A machine-learned model estimated all of the following values to approximate the stated functional; they are not calculations or measurements. Some random noise has been added.

Here the binding energy E$_{b}$ for neutral pair from neutral constituents (energy released on pairing) for a ruthenium–lanthanum defect pair (Ru$_{i}$–La$_{Ge}$) in zinc-blende SiGe (F$\bar{4}$3m, #216, atomically ordered alloy) is given by estimated HSE as 2.7 eV.
If you need the binding energy of the complex for neutral pair from neutral constituents (positive means attraction) for As_Si–Br_Si in zinc-blende Si0.5Ge0.5 (an ordered alloy), estimated HSE gives 1.0 eV.
Q: What is the estimated r2SCAN+rVV10 work of separation (relaxed separated slabs minus the joined interface, per unit area, with the impurity on its preferred side) for a film of Sc (0001) on VB (111) with O at 11.4 atoms per nm² at the interface (remark: this method has passed no lab check, and failed one on pairs that react)? A: 2.6 J/m2.
The estimated r2SCAN+rVV10 prediction for the impurity-modified work of separation of an interface holding Al at 8.4 atoms per nm² between Ru (0001) and C-terminated W2C (110) (remark: this method has passed no lab check, and failed one on pairs that react) is 3.6 J/m2.
At the estimated r²SCAN level, the work of adhesion (energy per area to part the interface into relaxed surfaces, leaving the impurity where the energy is lower) for a film of Pt (111) on corundum-type Al2O3 (0001) with 12.8 atoms of S per square nanometre at the interface (remark: not checked against measurements) is 0.1 J/m2.
Result for a substitutional Be atom at the Si (110) face beneath a layer of Cd (hcp) (remark: an idealized interface), estimated r²SCAN level, best-site segregation energy: -0.5 eV.
